# Machine-learning estimates for possibly hypothetical materials (not first-principles results)

At the ML-DFT-HSE06 level, interstitial Al in Al2Si4O11 [P-1] (remark: further charges may be stable) shows a (+1/0) defect level above the top of the valence band of 5.04 eV. According to an ML model of the study of a defect (r2SCAN, against HSE06's band edges), Dy on Bi's site in BiNbS4 [Pnna] (remark: further charges may be stable) has a defect formation enthalpy at mid-gap EF under the growth conditions most favourable to the defect of 0.42 eV. At the ML-r2SCAN+rVV10 level, non-crystalline HfO2-ZrO2-MgO (17 mol% ZrO2 and 11 mol% MgO, balance HfO2) (remark: a learned potential made the glass) shows a material density of 8.36 g/cm3. According to ML-DFT-r2SCAN, Ag2La6CF [P2_1/c] has an E_form of -0.74 eV per atom. According to ML-r2SCAN+rVV10, the CuTlP2Se6 homobilayer (remark: this method failed a lab check) has a work of separation W_sep of 0.276 J/m2. At the ML-r2SCAN+rVV10 level, Cd(0001) on Li2O(111) (antifluorite structure) (remark: this method failed a lab check) shows a W_sep of 0.45 J/m2. At the ML-DFT-r2SCAN level, CoCr3B8 (11-21) [P6/mmm] shows an E_surf of 2.18 J/m2. According to ML-DFT-r2SCAN, melt-quenched amorphous Pb0.45Sn0.42Ta0.13OxNy (N/(N+O) = 0.48) (remark: a learned potential made the glass) has a static relative permittivity of 23.0. According to ML-r2SCAN+U, Mn10Sr2B8H3O32 [C2/c] has a valence-band hole effective mass of 8.3 m_0. At the ML-DFT-HSE06 level, ZnMg2LaP3 (10-10) [P6_3/mmc] (from the bulk band edges) shows a VBM depth below vacuum of 4.55 eV. At the ML-r2SCAN+rVV10 level, non-crystalline ZrO2-TiO2 (31 mol% TiO2, balance ZrO2) (remark: a learned potential made the glass) shows a formation energy per atom (E_form) of -3.56 eV per atom. At the ML-r2SCAN+U level, CrGa3Mn2O8 [R-3m] shows a compression modulus of 186 GPa. At the ML-HSE06+SOC level, the interface of HgCdS (Hg fraction 0.5) with Hg0.1875Cd0.1875Mg0.625S0.9375Te0.0625, (001) orientation, at the in-plane lattice constant of GaAs (remark: this method failed a lab check) shows an Ec(Hg0.1875Cd0.1875Mg0.625S0.9375Te0.0625) - Ec(Hg0.5Cd0.5S) of 1.00 eV. At the ML-DFT-HSE06 level, Ag2Fe2Tl3MnCl13 (001) [P2_1/m] (from the bulk band edges) shows a VBM depth below vacuum of 6.83 eV. At the ML-r2SCAN+rVV10 level, non-crystalline La2O3-Ta2O5-HfO2 (26.7 mol% Ta2O5 and 9.5 mol% HfO2, balance La2O3) (remark: a learned potential made the glass) shows a formation energy per atom (E_form) of -3.60 eV per atom. According to ML-r2SCAN+rVV10 with HSE06 band edges, rhodium(001) on top of fluorite-structured thorium dioxide (111) has an n-type SBH of 2.83 eV.